Learned estimates of DFT results for real and hypothetical materials.

At the ML-r2SCAN+rVV10 level, ZrVS6 [Pm] (at a temperature of 300 K) shows a percentage of κ_lat carried by phonon coherences of 2.8.
According to ML-r2SCAN+rVV10, MnTiS4 [C2/m] has a Debye temperature of 336 K.
According to ML-DFT (r2SCAN), Mg3Zr3Si2Ni7O20 [P2] has a B/G ratio of 2.11.
According to ML-DFT (r2SCAN), Ta6NiPd [P-62m] has an estimated band-gap energy (incl. SOC) of 0.00 eV.
According to ML-r2SCAN+rVV10, Cu2TeS [Cm] has a real dielectric function ε_1(633 nm) of -5.7.
At the ML-DFT (r2SCAN) level, Mn5SiB2 [I4mm] shows a second-order elastic constant C12 of 69 GPa.
At the ML-DFT (r2SCAN) level, Ta2As [I4/mmm] shows a ρ of 13.9 g/cc.
According to ML-r2SCAN+U+rVV10 shifted to the HSE06 gap, MnTcI6 [P-31m] has an α_direct at λ = 589 nm of 11.4 per μm.